Machine-learning estimates for possibly hypothetical materials (not simulated directly)

[ML-r²SCAN on a learned potential's paths] Pd5Ag2 [R-3m], Pd migration by the vacancy mechanism, path: the easiest: migration barrier = 1.0 eV
[ML-r²SCAN+U on a learned potential's paths] Fe5O7 [F-43m], O migration by the vacancy mechanism, charge: 2, path: the easiest: migration barrier = 0.9 eV
[ML-r²SCAN+U on a learned potential's paths] Mn30FeCrO32 [Pmmm], manganese vacancy diffusion, ion charge: 2, path: the easiest: migration barrier = 1.2 eV
[ML-r²SCAN on a learned potential's paths] Ba2Ta2TeO10 [Pbca], Ba migration by the vacancy mechanism, charge: 2, path: the easiest: migration barrier = 1.5 eV
[ML-r²SCAN on a learned potential's paths] YOF [R-3m], yttrium vacancy diffusion, ion charge: 3, path: the easiest: migration barrier = 3.0 eV
[ML-r²SCAN on a learned potential's paths] Ba4Zr3HfO12 [I4mm], Ba migration by the vacancy mechanism, charge: 2, path: the easiest: migration barrier = 3.8 eV
[ML-r²SCAN on a learned potential's paths] CaAl3Ga3O10 [P-1], Ca migration by the vacancy mechanism, charge: 2, path: the easiest: migration barrier = 3.2 eV
[ML-r²SCAN on a learned potential's paths] Na2Ca(NO3)4 [P2_1/c], interstitial sodium diffusion, ion charge: 1, path: the easiest: migration barrier = 0.4 eV